Provenance: each value below was estimated by a machine-learned model emulating the named method, and none was calculated or measured. Some random noise has been added.

Using estimated r2SCAN, we find that the relaxed work of separation for Re(0001)/ζ-Fe2N-type Mo2C(111) with an amount of N equivalent to 0.53 ML between film and substrate (remark: not checked against measurements) is 2.62 J/m².
According to estimated r2SCAN, the relaxed separation work (lower of the values for leaving the impurity on the film or on the substrate) for Ta-ended TaB2(0001) (aluminium diboride structure) covered first with 4.8 atoms of H per square nanometre and then with Bi(0001) (remark: not checked against measurements) equals 1.2 J/m².
When the Rh(111)/O-ended PdCoO2(0001) (delafossite structure) junction incorporating a sheet density of 8.3e14 S atoms per cm² (remark: this method has passed no lab check, and failed one on pairs that react) is treated with estimated r2SCAN+rVV10, the work of separation (relaxed, with the impurity staying on whichever surface gives the lower energy) is 0.6 J/m2.
As for the Ag(111)/WB(112) (α-MoB structure) interface after the addition of Cl at 2.6 atoms per nm² (remark: not checked against measurements), the work of separation after relaxation with estimated r2SCAN comes out at about 0.9 J/m2.
The estimated r2SCAN+rVV10 prediction for the relaxed separation work of a film of Mg(0001) on Mo2C(111) (ζ-Fe2N structure) with an amount of F equivalent to 3/4 ML at the interface (remark: this method has passed no lab check, and failed one on pairs that react) is about 1.8 J/m2.
When the Ti(0001)-on-SnO2(110) (rutile structure) interface carrying 5.8e14 Si atoms per square centimetre (remark: this method failed a lab check: a work of adhesion's change between two substrates) is treated with estimated r2SCAN+rVV10, the work of separation is 4.0 J/m2.
In the case of the Cu3Au(111)/Al-ended 211 MAX-type Ti2AlN(0001) boundary decorated with 3.0e14 atoms/cm² of H (remark: not checked against measurements), the impurity-modified work of separation from estimated r2SCAN is 2.3 J/m².
Estimated work of separation (relaxed, with the impurity staying on whichever surface gives the lower energy) for the Os(0001)/ZrO2(101) (tetragonal zirconia structure) stack with P at an areal density of 8.8 nm^-2 between the layers (remark: this method failed a lab check: a work of adhesion's change between two substrates) (estimated r2SCAN+rVV10): about 1.0 J/m2.
[estimated r2SCAN+rVV10] The relaxed film-substrate work of separation for the interface between Cu(001) and B-ended aluminium diboride-type TiB2(0001) containing 8.8 atoms/nm² of N (remark: this method has passed no lab check, and failed one on pairs that react) is 3.1 J/m2.
The predicted film-substrate work of separation (including relaxation, with the impurity remaining on the surface where it is more stable) for the Rh(001)-on-ZnGa2O4(001) (spinel structure) interface carrying 8.7e14 atoms/cm² of P (remark: not checked against measurements), using estimated r2SCAN, is about 0.50 J/m².
